Estimates from a network trained on simulations (not simulated directly):

La2Zn6InAg13 [Cm], (001) surface by ML-DFT-r2SCAN -> E_surf 0.9 J/m^2
Nb5W3 [R-3m, rhombohedral], (10-14) surface plane by ML-DFT-r2SCAN -> E_vac − E_F 3.8 eV
Ta3Nb2Ge4 [P21/c, monoclinic] by ML-DFT-r2SCAN -> room-temperature resistivity 64 micro-ohm cm
SrY2Se4 [Pnma] by ML-r2SCAN+rVV10 -> electron band mass 0.5 m_e
Mn2N3I [Amm2, orthorhombic] by ML-DFT-r2SCAN -> estimated band gap 0.0 eV
Sr2CaMg15Bi12 [P222, orthorhombic], strontium-site vacancy (V(Sr)), Δμ at the growth limit of lowest defect ΔH_f by ML-r2SCAN+rVV10 with HSE06 band edges (remark: further charges may be stable) -> defect formation energy with E_F halfway between the VBM and CBM 0.6 eV
TiVSi2Sb2 [P4mm, tetragonal] by ML-DFT-r2SCAN -> heat of formation -0.4 eV per atom
a-GeAsTeSe (atomic ratio Ge:As:Te:Se = 14:26:6:54) by an ML model of a learned potential -> mass density ρ_m 4.2 g cm⁻³
Sr2InTaO6 [I4/m, tetragonal], indium-site vacancy (V(In)), Δμ at the growth limit of lowest defect ΔH_f by ML-r2SCAN with HSE06 band edges (remark: further charges may be stable) -> defect formation energy with E_F halfway between the VBM and CBM 0.5 eV
ZnSi2PN5 [Cm, monoclinic], zinc-site vacancy (V(Zn)) by ML-DFT-HSE06 (remark: further charges may be stable) -> acceptor ionization energy (0/−1) 0.9 eV
LaCo [Pm-3m, cubic], (110) surface plane by ML-DFT-r2SCAN -> E_vac − E_F 2.8 eV
ScGa3P4 [P32] by ML-r2SCAN+rVV10 -> average linear thermal expansivity at T = 300 K 5 ppm/°C
a-Ge–Bi–Hf–O (25.6 at.% Ge, 5.1 at.% Bi, 3.4 at.% Hf and 65.8 at.% O) by ML-DFT-r2SCAN (remark: a learned potential made the glass) -> static dielectric constant 9
Hf2Cu/6H-SiC (0001) interface by ML-r2SCAN with HSE06 band edges (remark: this method failed a lab check) -> n-type Schottky barrier 0.9 eV
YMo2N5 [P4212], at 300 K by ML-DFT-r2SCAN -> lattice thermal conductivity κ_pure of isotopically pure material 6 W m⁻¹ K⁻¹
PtGa2 [P-3, trigonal], (0001) surface plane by an ML model of the study of adsorption in HSE06+D4 (starting from r2SCAN's structures) -> hydrogen adsorption energy E_ads at the HSE06-D4 level -0.1 eV
Ca4Ni3O10 [P21/c, monoclinic] by ML-HSE06, on the structure from r2SCAN -> high-frequency dielectric constant 6.8
KGa7 [R-3m] by ML-DFT-r2SCAN -> room-temperature resistivity 82 micro-ohm cm
MgIn2O4 (magnesium indium oxide) [Aea2, orthorhombic], temperature: 300 by ML-r2SCAN+rVV10 -> average LTC at 300 K excluding isotope scattering, from r2SCAN Boltzmann transport calculations 12 W m⁻¹ K⁻¹
amorphous Sr57Si28Ta15 oxide by an ML model of a learned potential -> mass density ρ_m 4.6 g cm⁻³
CoSn2 (100)/cubic TaN (100) interface by ML-r2SCAN+rVV10 (remark: this method failed a lab check) -> work of separation 1.4 J/m^2
Sr4Te3Au2S4 [P-1, triclinic], evaluated at temperature T = 300 K by ML-r2SCAN+rVV10 -> lattice thermal conductivity κ_pure of isotopically pure material 1.3 W m⁻¹ K⁻¹
Zr6PtGe2 [P-62m, hexagonal] by ML-DFT-r2SCAN -> heat of formation -0.8 eV per atom
Ru (ruthenium) [P63/mmc, hexagonal], dilute Mg dopant by ML-DFT-r2SCAN -> solution energy relative to the elemental solute 1.0 eV
Ca3CoMnO6 [C2/c, monoclinic] by ML-r2SCAN+U+rVV10 -> effective mass of a hole (m*_h) 5 m_e
MgS (magnesium sulfide) [P3m1, trigonal], magnesium-on-sulfur antisite (Mg(S)) by ML-r2SCAN with HSE06 band edges (remark: further charges may be stable) -> acceptor ionization energy (0/−1) 4.1 eV
AgAu5Zn2 [Immm], (111) surface by ML-DFT-r2SCAN -> E_vac − E_F 4.7 eV
a-AsTeS (atomic ratio As:Te:S = 7:38:55) by ML-r2SCAN+rVV10 (remark: a learned potential made the glass) -> E 16 GPa
CaVO3 [P-3, trigonal] by ML-DFT-r2SCAN (remark: without LO-TO splitting) -> highest optical phonon frequency at Γ 762 cm-1
Hf2MnAl10Ir12 [Immm, orthorhombic] by ML-DFT-r2SCAN -> plasma frequency 3.3 eV
Cs3Y(PO4)2 [P21, monoclinic], silver on the yttrium site (Ag(Y)) by ML-r2SCAN with HSE06 band edges (remark: further charges may be stable) -> acceptor ionization energy (0/−1) 2.2 eV
Ti3SiC2/Si (111) interface, with interfacial Li by ML-DFT-r2SCAN -> interface energy per unit area 0.3 J/m^2